{"formula": "La3Lu4Tl9Cr2Te18", "sg": "P-3c1, #165", "xc": "ML-r2SCAN+rVV10 shifted to the HSE06 gap", "predicted onset above band gap [eV]": 0.61}
{"formula": "CoCu2AgAsO6", "sg": "Pbcm, #57", "xc": "ML-r2SCAN shifted to the HSE06 gap", "predicted onset above band gap [eV]": 0.20}
{"formula": "Li8Ta2V3Co3O18", "sg": "P2_1/m, #11", "xc": "ML-r2SCAN shifted to the HSE06 gap", "predicted onset above band gap [eV]": 0.17}
{"formula": "PbInIF2", "sg": "P2_1/m, #11", "xc": "ML-r2SCAN+rVV10 shifted to the HSE06 gap", "predicted onset above band gap [eV]": 0.33}
{"formula": "RbTlAg2Br6", "sg": "R3, #146", "xc": "ML-r2SCAN+rVV10 shifted to the HSE06 gap", "predicted onset above band gap [eV]": 0.24}
{"formula": "Na2RbAlP2", "sg": "Cmce", "xc": "ML-r2SCAN shifted to the HSE06 gap", "predicted onset above band gap [eV]": 0.25}
{"formula": "CsFr2HgH5", "sg": "I4/mcm, #140", "xc": "ML-r2SCAN shifted to the HSE06 gap", "predicted onset above band gap [eV]": 0.17}
{"formula": "KScPa2S2O13", "sg": "P-1, #2", "xc": "ML-r2SCAN shifted to the HSE06 gap", "predicted onset above band gap [eV]": 0.11}
{"formula": "Rb3As2Br6Cl3", "sg": "P-3m1, #164", "xc": "ML-r2SCAN+rVV10 shifted to the HSE06 gap", "predicted onset above band gap [eV]": 0.20}
{"formula": "CuCo2F9", "sg": "C2, #5", "xc": "ML-r2SCAN+U shifted to the HSE06 gap", "predicted onset above band gap [eV]": 0.14}
{"formula": "Cs3LaBr6", "sg": "C2/m, #12", "xc": "ML-r2SCAN shifted to the HSE06 gap", "predicted onset above band gap [eV]": 0.09}
{"formula": "Rb2TaF8", "sg": "C2/m, #12", "xc": "ML-r2SCAN shifted to the HSE06 gap", "predicted onset above band gap [eV]": 0.06}
{"formula": "KRbB2Cl8", "sg": "R-3, #148", "xc": "ML-r2SCAN+rVV10 shifted to the HSE06 gap", "predicted onset above band gap [eV]": 0.16}
{"formula": "SrCa2Te3", "sg": "I422, #97", "xc": "ML-r2SCAN+rVV10 shifted to the HSE06 gap", "predicted onset above band gap [eV]": 0.69}
{"formula": "Fe2Ir3Ru2RhO12", "sg": "P2_1/m, #11", "xc": "ML-r2SCAN+U shifted to the HSE06 gap", "predicted onset above band gap [eV]": 0.10}
{"formula": "Cs2SrPbCl6", "sg": "Fm-3m, #225", "xc": "ML-r2SCAN+U+rVV10 shifted to the HSE06 gap", "predicted onset above band gap [eV]": 0.10}